Please note that all values here are machine-learned estimates of the indicated method's results, not actual calculations or measurements. Some random noise has been added.

This section concerns the W interstitial at the junction of amorphous Ta0.7La0.3O2.2 and Si(001) (remark: an idealized interface; a learned potential made the glass), whose segregation energy in surrogate r2SCAN is about 0.44 eV.
System: a substitutional Bi atom at the interface between amorphous Dy0.9Si0.1O1.55 and SiGe(001) (remark: an idealized interface; a learned potential made the glass); functional: surrogate r2SCAN; segregation energy: -0.2 eV.
As for the amorphous Sc0.9Al0.1O1.5/Si(001) interface with the In_Si substitutional defect (remark: an idealized interface; a learned potential made the glass), the segregation energy (minimum dopant energy over interface sites minus its energy within the semiconductor) with surrogate r2SCAN comes out at about -0.3 eV.
Based on surrogate r2SCAN, the segregation energy (energy change on moving the dopant from inside the semiconductor to its most stable interface site) for Hf at an interstitial site at the plane of contact between IrSi (MnP type) and Si(110) (remark: an idealized interface) is estimated at -2.7 eV.
As for the As-on-Si substitution located at the Si(001)/ErAs boundary (remark: an idealized interface), the segregation energy (negative when the best interface site is more stable than a site inside the semiconductor) with surrogate r2SCAN comes out at -0.87 eV.
Going by surrogate r2SCAN, the segregation energy (minimum dopant energy over interface sites minus its energy within the semiconductor) for In substituting for Ge where NiSi2 meets Ge(111) (remark: an idealized interface) should be -0.61 eV.
Next is an interface between Gd (hcp) and Si(001) containing the O_i defect (remark: an idealized interface), where surrogate r2SCAN puts the segregation energy per dopant atom at -1.5 eV.
Our surrogate r2SCAN estimate of the segregation energy for Bi on a host lattice site located at the Si(110)/Nb boundary (remark: an idealized interface) is about -0.4 eV.
For the energy of segregation (dopant at the optimal interface site minus dopant in the semiconductor) for the As-on-Si substitution at the Gd3Si5/Si(110) interface (remark: an idealized interface), the surrogate r2SCAN value is about -1.4 eV.
Surrogate r2SCAN predicts the best-site segregation energy (interface minus semiconductor interior) for the Na interstitial at the interface that Si(110) forms with Y (hcp) (remark: an idealized interface) to be -3.1 eV.
The surrogate r2SCAN value of the segregation energy (dopant energy at the best interface site minus that inside the semiconductor) for the TaCr2/Si(111) interface with the Co interstitial (remark: an idealized interface) is -2.1 eV.
With exchange and correlation described by surrogate r2SCAN, the dopant segregation energy (best interface site relative to the semiconductor interior, negative if the interface is preferred) for the Sb_Si substitutional defect at the buried interface of ZrVSi-covered Si(001) (remark: an idealized interface) is -0.49 eV.
In this work, the interfacial dopant segregation energy for Ga on the Ge sublattice at the interface of Ge(001) with an overlayer of alpha-FeSi2 (remark: an idealized interface) at the surrogate r2SCAN level is -0.7 eV.
Result for an interface between Ti5Ge3 (Mn5Si3 type) and SiGe(110) containing N on a host lattice site (remark: an idealized interface), surrogate r2SCAN level, interface segregation energy (referenced to the dopant inside the semiconductor, negative if the best interface site attracts it): -3.83 eV.
We report the surrogate r2SCAN segregation energy (energy change on moving the dopant from inside the semiconductor to its most stable interface site) for one F atom in an interstitial position at an interface site in the Ba/SiGe(110) stack (remark: an idealized interface) as -3.64 eV.
